Estimates, from a fitted model

For each compound: ML-estimated low-frequency dielectric constant; ML-estimated formation enthalpy per atom [eV/atom]; ML-estimated melting temperature [kelvin]; ML-estimated hardness [GPa]
Ba2Sn2As3Se6F15 is 10 -2.07 674 1.65
Gd2MnZnO6 is 20 -2.90 1840 9.3
Rb5TeBr9 is 7.1 -1.46 790 0.493
CoPbMoO6 is 17 -1.51 1249 5.2
H18N2NaO19V5 (P-1) is 6.7 -1.44 629 1.90
Pb3Ba5O11 is 25 -2.19 1616 4.02
Cs2NbZn2F11 is 7.4 -3.05 866 2.18
Na0.3Li0.7VO3 (C2/c) is 9 -2.42 884 3.44
Pr2MnNiSe1.2O4.8 is 20 -2.51 1629 6.5
Ca3W0.5Mo0.5O6 is 18 -2.98 2099 6.1
Li3.12P0.94As0.06O4 (Pnma) is 5.9 -2.67 1326 3.68
Ga2Si4Pb3O14 (P321) is 16 -2.42 1350 6.9
Nd1.7Gd0.3O3 is 18 -3.74 2420 6.9
NaWPS6 is 9 -0.60 820 1.85
K2CdBr4 is 6.7 -1.66 762 0.291
Pr2EuNbO7 is 29 -3.50 2212 8.5
CsGdV2H2O8 (P21/c) is 10 -2.45 1139 3.29
Na8SiO6 is 8 -2.01 1204 3.28
PbSn0.54Ti0.46O3 is 799 -2.02 1522 4.21
HfPI is 15 -1.18 1604 3.33
GdGaAg2O4 is 11 -1.93 1629 4.99
CsSi0.3Au0.7 is 10 -0.31 812 0.95
Ca0.23Ba0.77MnO3 is 28 -2.58 1728 7.3
Li3CrF6 is 6.5 -3.13 1118 3.44
S8Ti5 (C2/m) is 24 -1.56 1673 4.44
AgTa0.6Nb0.4O3 is 410 -2.17 1630 5.7
Pb2GdTaO6 is 110 -2.54 1770 4.90
Tm2P2Br7 is 7.1 -1.49 769 1.44
La0.005Ca1.995V2O7 is 11 -2.92 1385 4.85
Li3Gd4Cr3Sn3O18 is 18 -2.73 2019 9.2
Bi0.89Cr0.11O2 is 34 -1.19 1128 3.54
Na2EuV4Se12 is 14 -0.94 1063 2.13